Approximate values: calculated results with some random noise added.

In the approximate r2SCAN with HSE06 band edges description of the Si(110)–TiSi interface, with S segregation (remark: this method failed its lab check), the electron barrier is about -0.1 eV.
[approximate r2SCAN with HSE06 band edges] The hole barrier for crystalline W3TaC4 on amorphous HfO2 with 7 O/nm² between them (remark: a learned potential made the glass; doubtful) is about 3.61 eV.
Estimated segregation energy per defect for a Σ13(134) grain boundary in Cu with S in hole 1 and C in hole 2 and O for its roomy atom (approximate r2SCAN (Ansatz, relaxing)): about -0.90 eV.
When the S-doped Cu Σ13(320) GB (interstitial site 1) is treated with approximate r2SCAN (VASP, on a learned potential's structure, cutoff ev: 450, mesh ang: 32), the segregation energy per defect is about -0.92 eV.
For vacancy-assisted diffusion of substitutional vanadium on gold sites in cubic Au (Fm-3m, cubic, fcc), the top of the highest hop in which the guest moves at the approximate r2SCAN level of theory is about 0.85 eV.
For a complex of the gallium vacancy and a tellurium atom occupying an antimony lattice site in zinc blende GaSb (F-43m, cubic), the approximate HSE06 binding energy (positive if they attract) (between neutral defects) is about 1.7 eV.
The binding energy (positive if they attract) (between neutral defects) that approximate HSE06 assigns to La on Al's site next to interstitial H in α-Al2O3 (R-3c) is 0.07 eV.
The segregation energy (from the interior of Si0.25Ge0.75) that approximate r2SCAN assigns to the Ge/Si0.25Ge0.75(001) heterojunction with an interfacial Ge or Si atom replaced by Sb (1.59×10¹⁴ per cm²) (remark: the alloy is an ordered stand-in) is 0.05 eV.
Approximate HSE06 predicts the binding energy (positive if they attract) (between neutral defects) for a complex of a lithium atom occupying a zinc lattice site and a fluorine atom occupying an oxygen lattice site in B4 ZnO (remark: a level of Li_Zn(0) may be missing; Li_Zn probably holds its hole too weakly here) to be about 2.9 eV.
With exchange and correlation described by approximate HSE06, the binding energy (positive if they attract) (Si_Hf(-1) + Zr_Hf(0) → Si_Hf–Zr_Hf(-1)) for a complex of a zirconium atom occupying a hafnium lattice site and a silicon atom occupying a hafnium lattice site in monoclinic HfO2 (P21/c, monoclinic) is -0.05 eV.
